The following values are all machine-learning estimates of the named functional's results, rather than calculations or measurements. Some random noise has been added.

The relaxed work of separation (impurity left on the energetically preferred surface) for Pt(111) deposited over 10.3 Mn atoms per square nanometre on rock salt-type MgO(110) (remark: this method failed a lab check: a work of adhesion's change between two substrates), according to ML-r2SCAN+rVV10, is about 3.10 J/m2.
The ML-HSE06 number for the pair stabilization energy (energy saved by combining two neutral defects into a neutral complex) of an extra Pt atom between lattice sites immediately neighbouring substitutional P on the O site in Sc2O3 is 4.1 eV.
ML-r2SCAN solute segregation energy (energy with the dopant at its preferred interface site less that with it in the semiconductor) for Fe at an interstitial site at the interface that Si(001) forms with NbC (rock salt) (remark: an idealized interface): -2.8 eV.
As for an interstitial Fe atom in the interfacial region of Y2Au/Si(001) (remark: an idealized interface), the interfacial dopant segregation energy with ML-r2SCAN comes out at -2.02 eV.
ML-r2SCAN | a single Mo interstitial at the plane of contact between Au and Si(110) (remark: an idealized interface) | segregation energy (dopant energy at the best interface site minus that inside the semiconductor) | -1.25 eV
We report the ML-r2SCAN relaxed separation work for HfO2(111) (baddeleyite structure) covered first with 4.1 atoms/nm² of B and then with TiAl(101) (remark: not checked against measurements) as 1.1 J/m².
Here the pair binding energy (neutral charge states, negative if unbound) for Ni substituting for Ge and one Ru atom in an interstitial position side by side in SiGe, ordered as zinc blende (the real alloy is random) is given by ML-HSE06 as about 1.8 eV.
Turning to an interface between WNi4 (relaxed from COD 1523560) and Si(111) containing P occupying one Si site (remark: an idealized interface), the ML-r2SCAN dopant segregation energy (best interface site relative to the semiconductor interior, negative if the interface is preferred) amounts to -1.3 eV.
We consider the 1NN complex of one Cl atom in an interstitial position with a single Y atom replacing Si in 3C-SiC, for which the ML-HSE06 complex binding energy (sum of the two neutral formation energies minus that of the neutral pair) is 1.89 eV.
When Sc at an interstitial site bound to the Ge3V cluster in silicon (remark: all defects neutral) is treated with ML-HSE06, the stepwise interstitial binding energy is about 3.4 eV.
Turning to Sb(0001) in contact with CoSi2(110) (fluorite structure) across an interface containing 4.2 C atoms per square nanometre (remark: this method has passed no lab check, and failed one on pairs that react), the ML-r2SCAN+rVV10 interfacial work of separation amounts to 1.0 J/m².
